Rough figures, taken from calculations and perturbed at random

crystal  space group  system  method  remark  result
β-Ga2O3  C2/m  Mg on Ga's site next to Mg on Ga's site  approximate HSE06 hybrid DFT  -  pairing energy (Mg_Ga⁰ + Mg_Ga⁰ ⇌ (Mg_Ga–Mg_Ga)⁰, isolated defects minus complex) -0.29 eV
o-HfO2  Pca21  titanium–oxygen complex (Ti_Hf–O_i)  approximate HSE06 hybrid DFT  -  pairing energy (neutral defects, isolated defects minus complex) -0.37 eV
monoclinic ZrO2  P21/c  nitrogen–titanium complex (N_O–Ti_Zr)  approximate HSE06 hybrid DFT  N_O–Ti_Zr(+7) may not be converged; the host may rearrange around Ti_Zr(+2)  pairing energy (Fermi level at the host's own trapped hole's level, isolated defects minus complex) 0.77 eV
2H-AlN  -  boron–vacancy complex (B_Al–Va_Al)  approximate HSE06 hybrid DFT  B_Al–v_Al can rearrange into a lower defect; v_Al can rearrange into a lower defect  pairing energy (Fermi energy at mid-gap, isolated defects minus complex) 0.63 eV
α-Al2O3  R-3c  C on O's site next to interstitial H  approximate HSE06 hybrid DFT  -  pairing energy (Fermi energy at mid-gap, isolated defects minus complex) 2.99 eV
wurtzite GaN  -  aluminum–vacancy complex (Al_Ga–Va_N)  approximate HSE06 hybrid DFT  -  pairing energy (Al_Ga⁰ + Va_N⁺¹ ⇌ (Al_Ga–Va_N)⁺¹, isolated defects minus complex) -0.23 eV
zinc-blende Si0.5Ge0.5  -  boron–antimony complex (B_Si–Sb_Si), chemically ordered alloy  approximate HSE06 hybrid DFT  B_Si(-1) can rearrange into a lower defect  pairing energy (Fermi energy at the valence band edge, isolated defects minus complex) 0.27 eV
4H-SiC  -  phosphorus–phosphorus complex (P_Si–P_Si)  approximate HSE06 hybrid DFT  -  pairing energy (P_Si⁺¹ + P_Si⁺¹ + 2 e⁻ ⇌ (P_Si–P_Si)⁰, isolated defects minus complex) -0.5 eV
2H-WS2  P63/mmc  Cl on S's site next to N on S's site  approximate HSE06 hybrid DFT  -  pairing energy (neutral defects, isolated defects minus complex) 1.16 eV
HfSiO4  I41/amd  Al on Si's site next to P on Si's site  approximate HSE06 hybrid DFT  -  pairing energy (Al_Si⁻¹ + P_Si⁺¹ ⇌ (Al_Si–P_Si)⁰, isolated defects minus complex) 0.07 eV
α-Ge  -  carbon–gallium complex (C_Ge–Ga_Ge)  approximate HSE06 hybrid DFT  -  pairing energy (C_Ge⁰ + Ga_Ge⁻¹ ⇌ (C_Ge–Ga_Ge)⁻¹, isolated defects minus complex) 0.08 eV
cubic GaAs  -  gallium–tellurium complex (Ga_As–Te_As)  approximate HSE06 hybrid DFT  -  pairing energy (neutral defects, isolated defects minus complex) 0.63 eV